| formula | symmetry | functional | remark | result |
|---|---|---|---|---|
| NaO4Ti5 (201) surface | Pbam, no. 55 | ML-DFT-r2SCAN | - | electron work function 3.10 eV |
| amorphous Al0.8Be0.2O1.4 on Si | - | ML-r²SCAN with hybrid band edges | a learned potential made the glass; this method failed a lab check | conduction band discontinuity (barrier for electrons) 1.74 eV |